Estimated by a model fitted to DFT

When Cmc21 BaMgF4(010) on I-42d CdSnP2(110) is calculated with ML-predicted r2SCAN+rVV10, the interfacial work of separation is 0.57 J m-2. We ran ML-predicted r2SCAN+rVV10 on the tetragonal HfSiS(001)/trigonal Pr₂O₂S(0001) interface (remark: this method failed a lab check: work of separation) and found that its interfacial work of separation is 0.57 J m-2. We ran ML-predicted r2SCAN+rVV10 on Fm-3m Co2FeAl(111) on Fm-3m Ir(100) and found that its interfacial work of separation is 5.48 J m-2. When Fm-3m Li2O(111) on Pnma Ca3SiO(110) is calculated with ML-predicted r2SCAN+rVV10, the interfacial work of separation is 0.52 J m-2. When Im-3m Na(110) on Pm-3m ScPd3(110) is calculated with ML-predicted r2SCAN+rVV10, the interfacial work of separation is 1.83 J m-2. When the cubic Na₂Se(111)/rhombohedral LiTaO₃(112̄0) interface is calculated with ML-predicted r2SCAN+rVV10, the interfacial work of separation is 0.48 J m-2. When the tetragonal Zr₃Te(101)/trigonal Tm₂O₂S(0001) interface is calculated with ML-predicted r2SCAN+rVV10 (remark: this method failed a lab check: work of separation), the interfacial work of separation is 1.94 J m-2. We ran ML-predicted r2SCAN+rVV10 on the orthorhombic Co₂Si(101)/rhombohedral GeSb₂Te₄(0001) interface (remark: this method failed a lab check: work of separation) and found that its interfacial work of separation is 1.69 J m-2.